junction between NaTaO3 and Ba0.5Pb0.5TiO3 grown on SrTiO3(001); an ML model of a dielectric-dependent hybrid with spin–orbit coupling (remark: this method failed a lab check); ΔEc (Ba0.5Pb0.5TiO3 relative to NaTaO3) -0.61 eV